Estimated by a model fitted to DFT

YbIn (110) (Pm-3m)/Ta6S (10-1) (C2/c) interface by estimated r2SCAN+rVV10 → work of separation 2.48 J/m²
RbLuO2 (0001) (R-3m)/CaPtO3 (001) (Cmcm) interface by estimated r2SCAN+rVV10 → work of separation 1 J/m²
Ir3Si4 (100) (Pnma)/Nb (110) (Im-3m) interface by estimated r2SCAN+rVV10 → work of separation 4.06 J/m²
KH (100) (Fm-3m)/Cu3VSe4 (100) (P-43m) interface by estimated r2SCAN+rVV10 → work of separation 0.87 J/m²
AuSn (0001) (P6_3/mmc)/CaCN2 (01-12) (R-3m) interface by estimated r2SCAN+rVV10 (remark: this method failed a lab check: work of separation) → work of separation 0.57 J/m²
Fm-3m YSe(100) on P42/mnm MgF2(100) by estimated r2SCAN+rVV10 (remark: this method failed a lab check: work of separation) → work of separation 0.44 J/m²
Cu3TaSe4 (110) (P-43m)/BiFeO3 (11-20) (R3c) interface by estimated r2SCAN+rVV10 → work of separation 0.94 J/m²
GaSe (0001) (P6_3/mmc)/AgScO2 (01-12) (R-3m) interface by estimated r2SCAN+rVV10 → work of separation 0.4 J/m²